Estimates from a network trained on simulations

ML-r2SCAN with HSE06 band edges run on monoclinic LaY7O12 (#15), Mg on the La site (Mg_La), growth conditions most conducive to defect formation (remark: further charges may be stable) finished: defect formation energy at mid-gap = 0.53 eV
ML-r2SCAN+rVV10 with HSE06 band edges run on orthorhombic LiMnPaS4 (#74), Sb on the Mn site (Sb_Mn), growth conditions most conducive to defect formation (remark: further charges may be stable) finished: defect formation energy at mid-gap = 0.34 eV